Surrogate-model predictions

Q: What does ML-r2SCAN+rVV10 give for an orthorhombic potassium peroxide (110)/rhombohedral Ga₃PO₇(112̄0) junction?
A: The work of separation is 1.57 J/m².

Task: estimate the ML-r2SCAN+rVV10 result for a tetragonal magnesium fluoride (110)/half-Heusler ZrCoBi(110) junction.
Answer: work of separation 0.53 J/m²

Q: What does ML-r2SCAN+rVV10 give for Al(001) on Ta-ended Ta2N(0001) (ε-Fe2N structure) (remark: this method has passed no lab check, and failed one on pairs that react)?
A: The work of separation is 4.29 J/m².

Task: estimate the ML-r2SCAN+rVV10 result for a trigonal platinum diselenide (0001)/cubic LaCd(100) junction.
Answer: work of separation 2.36 J/m²